Approximate values from a learned model for real and hypothetical materials (not simulated directly)

Q: What does ML-r2SCAN+rVV10 with HSE06 band edges give for Cu3Au(111) on top of SiO2(0001) (quartz type)?
A: The n-type SBH is 2.74 eV.

Q: What does ML-r2SCAN+rVV10 with HSE06 band edges give for Pt(001) on top of orthorhombic perovskite-structured YAlO3(001)?
A: The n-type SBH is 4.24 eV.

Q: What does ML-r2SCAN+rVV10 with HSE06 band edges give for Pb(111) on LiTaO3(11−20) (lithium niobate structure)?
A: The n-type SBH is 0.94 eV.

Task: estimate the ML-r2SCAN+rVV10 with HSE06 band edges result for Pb(111) on top of Sr-terminated orthorhombic perovskite-structured SrZrO3(101).
Answer: n-type SBH 2.16 eV

Q: What does ML-r2SCAN+rVV10 with HSE06 band edges give for Pb(111) on Si3N4(10−10) (α-silicon nitride structure)?
A: The n-type SBH is 4.06 eV.

Task: estimate the ML-r2SCAN+rVV10 with HSE06 band edges result for Rh(111) on top of lithiophosphate-structured Li3PO4(110).
Answer: n-type SBH 4.88 eV

Task: estimate the ML-r2SCAN+rVV10 with HSE06 band edges result for Ga(010) on CaF2(110) (fluorite structure).
Answer: n-type SBH 4.18 eV

Task: estimate the ML-r2SCAN+rVV10 with HSE06 band edges result for Pb(111) on AlF3(01−12) (rhombohedral trifluoride structure).
Answer: n-type SBH 1.34 eV

Task: estimate the ML-r2SCAN+rVV10 with HSE06 band edges result for Os(0001) on top of ZrO2-terminated cubic perovskite-structured BaZrO3(001).
Answer: n-type SBH 1.96 eV

Task: estimate the ML-r2SCAN+rVV10 with HSE06 band edges result for Al(111) on top of M′-fergusonite-structured YTaO4(−111).
Answer: n-type SBH 1.18 eV

Q: What does ML-r2SCAN+rVV10 with HSE06 band edges give for NiAl(110) on top of B-type pentoxide-structured Nb2O5(100)?
A: The n-type SBH is 0.36 eV.

Q: What does ML-r2SCAN+rVV10 with HSE06 band edges give for Pd(001) on top of wurtzite-structured GaN(11−20)?
A: The n-type SBH is 1.63 eV.